S4TmV? ML-estimated elastic constant C44 is 34 GPa.